Estimates, from a fitted model

The ML-estimated band gap energy of Cd$_{0.5}$KMg$_{0.5}$Sb is on the order of 0.64 electron volts.

The ML-estimated formation energy of Be$_{2}$Si is on the order of -0.14 eV/atom.

The ML-estimated a lattice parameter of Bi$_{2}$S (P$\bar{3}$m1, no. 164) is on the order of 3.716 angstroms.

The ML-estimated formation energy of Lu$_{1.99}$Yb$_{0.01}$O$_{3}$ is on the order of -3.91 eV/atom.

The ML-estimated refractive index of Zn0.6Co0.4SnF6 is on the order of 1.49.

The ML-estimated lattice constant c of K5Ba6Ca6Cu9O29 (P4/mmm) is on the order of 15.27 angstroms.

The ML-estimated room-temperature thermal conductivity of Tl3NbSe4 is on the order of 0.185 W/(m K).

The ML-estimated Vickers hardness H_V of Ru$_{3}$Na$_{2}$Ba$_{3}$Cl$_{20}$ is on the order of 2.65 gigapascals.

The ML-estimated band gap energy of Cu2Cr0.4In0.6GaSe4 is on the order of 1.42 electron volts.

The ML-estimated band gap energy of Sr0.95C0.05HI is on the order of 3.86 electron volts.

The ML-estimated room-temperature thermal conductivity of Ca5Nb3O12F is on the order of 2.80 W/(m K).

The ML-estimated band gap energy of Hg$_{0.85}$Rb$_{0.15}$Br is on the order of 3.93 electron volts.